Machine-learning estimates, not calculations

Th(100)/FeNi₃(111) by ML-estimated r²SCAN+rVV10 -> ideal work of separation 3.7 J m⁻²
BiOI(001)/FeSi(100) by ML-estimated r²SCAN+rVV10 -> ideal work of separation 0.6 J m⁻²
BeSe(110)/Bi₂Se₃(0001) by ML-estimated r²SCAN+rVV10 -> ideal work of separation 0.2 J m⁻²
P21/m MoTe2(001) on P63/mmc Co(10-11) by ML-estimated r²SCAN+rVV10 -> ideal work of separation 1.4 J m⁻²